Estimates, from a fitted model

# ML-estimated θ_D [K]; ML-estimated melting temperature [K]; ML-estimated ΔH_f [eV/atom]
Al0.85In0.15As = 356 1600 -0.54
MgYTe = 259 1800 -1.1
Sr2LaIrO6 = 356 2000 -2.6
SiPtBi = 247 1200 -0.34
NdFe2B2C (I4/mmm, no. 139) = 501 1800 -0.41
Zr2Al0.54Sb0.46C = 474 2500 -0.9
V0.03Nb0.97 = 270 2500 -0.03
Ce3In4Pt3 = 199 1600 -0.9
YGa1.77Al0.23 = 338 1600 -0.69
Rh3As14 = 349 1100 -0.29
MgTePSe2 = 189 1000 -0.63
LuBiS = 177 1600 -1.4
SrGe3Sn = 235 910 -0.36
Y0.84Er0.16Fe2 = 331 1500 -0.11
Hf0.32Ta0.68 = 191 2600 -0.05
Sr2CdSb2 (P6_3/mmc, no. 194) = 211 1300 -0.9
CoSbPd = 275 1300 -0.31
Eu2Cr3(SbO)2 = 250 1600 -1.4
CrSnTe3 = 181 1000 -0.31
Hf(OsGe)2 = 269 2100 -0.41
Se2Cr3As3 = 293 1300 -0.44
DyCdCu4 = 279 1200 -0.24
Zn2O = 291 1200 -1.0
CaIn2O = 237 1100 -1.4
BiLaOSb = 194 1500 -1.8
LaSb2Rh2 = 250 1700 -0.9
RbRe2O6 = 333 1500 -1.8
Er3.96Dy0.04Rh7Sb6 = 265 1800 -0.9
TiIr2Sn = 279 2100 -0.63
Na9La2Mn3Sb7 = 217 1100 -0.62
La0.07Mn0.93Si2 = 678 1600 -0.31
Cs0.94Rb0.06Fe2Se2 = 180 1200 -0.72